Estimated by a model fitted to DFT

formula & method & remark & interfacial work of separation [J/m^2] \\
\hline
FeAl$_3$Si$_2$(100) on top of MgPd(100) & surrogate r²SCAN+rVV10 & - & 3.57 \\
LaMg$_3$(100) on top of β-W(111) & surrogate r²SCAN+rVV10 & - & 3.39 \\
Ar(110) on top of InN(11$\bar{2}$0) & surrogate r²SCAN+rVV10 & - & 0.15 \\
Zr$_2$InN(10$\bar{1}$0) on top of PtCoO$_2$(01$\bar{1}$2) & surrogate r²SCAN+rVV10 & - & 2.28 \\
CoAl(110)/SnO$_2$(100) & surrogate r²SCAN+rVV10 & this method failed a lab check: a work of adhesion's change between two substrates & 2.76 \\
Co$_2$FeAl(110) on top of InS(100) & surrogate r²SCAN+rVV10 & this method failed a lab check: work of separation & 1.76 \\
Ti$_3$AlC(100) on top of CuS$_2$(100) & surrogate r²SCAN+rVV10 & - & 4.12 \\
Rb$_2$SnCl$_6$(100) on top of Ca$_3$SnO(110) & surrogate r²SCAN+rVV10 & - & 1.48 \\
Zr$_3$Te(100) on top of SrNbO$_3$(010) & surrogate r²SCAN+rVV10 & - & 2.66 \\
Ag$_2$BaSnS$_4$(001) on top of hexagonal CdS(11$\bar{2}$0) & surrogate r²SCAN+rVV10 & - & 0.71 \\
LiPd(10$\bar{1}$1) on top of hexagonal Co(10$\bar{1}$0) & surrogate r²SCAN+rVV10 & - & 2.77 \\
P63/mmc Ti3SiC2(0001) on Cmcm YGe(001) & surrogate r²SCAN+rVV10 & - & 2.64 \\
Ti(0001) on top of SrSb$_2$O$_6$(11$\bar{2}$0) & surrogate r²SCAN+rVV10 & this method failed a lab check: work of separation & 5.21 \\
MoB$_2$(10$\bar{1}$4) on top of TiAl(001) & surrogate r²SCAN+rVV10 & - & 5.53 \\
tetragonal ZrO$_2$(100) on top of ZnTiO$_3$(10$\bar{1}$4) & surrogate r²SCAN+rVV10 & - & 1.97 \\
Ta$_3$B$_2$(100) on top of NiS(11$\bar{2}$0) & surrogate r²SCAN+rVV10 & - & 3.33 \\